Calculated results with some random noise added

crystal	system	method	remark	result
4H-SiC	substitutional As on the Si sublattice next to a missing C atom	approximate HSE06	-	binding energy in the neutral charge state 2.86 eV
alpha-Al2O3	C on O's site next to Ge on Al's site	approximate HSE06	C_O–Ge_Al(+5) may not be converged; C_O(+4) may not be converged	binding energy (positive if they attract) (C_O(+4) + Ge_Al(+1) → C_O–Ge_Al(+5)) -1.38 eV